## CuC₁₂N₄H₈Br₂ (P1̄, #2)
ML-r2SCAN+rVV10 results
hole mass: 8.8 m_e

## Ce₃Ga₄Ge₃MnN₃ (P3̄m1, #164)
ML-r2SCAN results
predicted band gap: 0.00 eV